We used a machine-learned model to estimate what the named method would give for every value below; these are not calculations or measurements. Some random noise has been added.

The value we adopt for the estimated r2SCAN solute segregation energy (energy with the dopant at its preferred interface site less that with it in the semiconductor) of P substituting for Si located at the Si(111)/LaGe boundary (remark: an idealized interface) is -1.87 eV.
According to estimated r2SCAN, the dopant segregation energy (positive if the dopant prefers the semiconductor interior to every interface site) for the Be-on-Si substitution sitting between the Ga2O3 film and the Si3Ge(001) surface (remark: an idealized interface; a learned potential made the glass) equals about -0.4 eV.
Estimated interfacial segregation energy (energy at the preferred interface site, taking the semiconductor interior as zero) for the HfH2 (relaxed from COD 2310961)/Si(111) heterointerface hosting S on the Si sublattice (remark: an idealized interface) (estimated r2SCAN): -3.2 eV.
The estimated r2SCAN bulk-to-interface segregation energy for an extra Fe atom between lattice sites in the interfacial region of HfGe (FeB type)/SiGe(001) (remark: an idealized interface) is -2.4 eV.
At the estimated r2SCAN level, the interfacial dopant segregation energy for the Ga_Si substitutional defect at the boundary between Si(001) and a film of Os (remark: an idealized interface) is -0.8 eV.
The segregation energy obtained with estimated r2SCAN for Be on a host lattice site at the junction of Gd3Si5 and Ge(111) (remark: an idealized interface) is -0.8 eV.
